K0.5Na0.5Ta0.75Nb0.25O3/KNbO3 on KNbO3(001); an ML model of a dielectric-dependent hybrid + SOC (remark: this method failed a lab check); valence-band offset (K0.5Na0.5Ta0.75Nb0.25O3 minus KNbO3) -0.11 eV
KNbO3/SrHfO3 heterojunction on a (001) LaSc0.5In0.5O3 substrate; an ML model of a dielectric-dependent hybrid + SOC (remark: this method failed a lab check); valence-band offset (KNbO3 minus SrHfO3) 0.64 eV
β-Al0.75In0.25GaO3/β-Al1.25In0.25Ga0.5O3 on β-Al0.75In0.5Ga0.75O3(−201); an ML model of a dielectric-dependent hybrid + SOC (remark: this method failed a lab check); valence-band offset (β-Al0.75In0.25GaO3 minus β-Al1.25In0.25Ga0.5O3) 0.20 eV
β-Al0.75Ga1.25O3/β-Al0.5In0.5GaO3 heterojunction on a (001) β-Al0.25In0.25Ga1.5O3 substrate; an ML model of a dielectric-dependent hybrid + SOC (remark: this method failed a lab check); valence-band offset (β-Al0.75Ga1.25O3 minus β-Al0.5In0.5GaO3) -0.22 eV